Learned estimates of DFT results for known or invented materials (not calculations):

ML-r²SCAN+rVV10 gives a-(GeO2)0.621(In2O3)0.283(B2O3)0.097 (remark: a learned potential made the glass) a mass per unit volume of 5.18 g/cc.

ML-r²SCAN gives Na4SiO4 (C2/c) a modulus of elasticity in shear of 31.2 GPa.

ML-HSE06 with spin-orbit coupling where it matters, averaged at 300 K predicts that CdSi3Te7 (P21/c) has an avg. mh* at the HSE06 level of 0.89 mₑ.

ML-RPBE gives the (111) surface plane of Co5Re5Rh14 (P42/m) a specific surface energy of 2.24 J/m^2.

ML-r²SCAN+rVV10 gives Cd5Mn2Fe8Ga6S28 (I-42m) (remark: without LO-TO splitting) a highest optical phonon frequency at Γ of 384 cm^-1.

ML-r²SCAN with HSE06 band edges predicts that the Zn vacancy in Zn2Be3O5 (Cmc21) (in the growth regime where the defect forms most readily) (remark: further charges may be stable) has a formation energy ΔEf with the Fermi level at the center of the bandgap of 1.73 eV.

ML-r²SCAN+rVV10 with HSE06 band edges predicts that a Cu (110) (Fm-3m)/Cu2CdGeTe4 (110) (I-42m) stack (remark: this method failed a lab check) has a barrier height ΦBn of 0.24 eV.

ML-r²SCAN+U gives Na3Mn4F12 (Im-3) an estimated band-gap energy of 0.00 eV.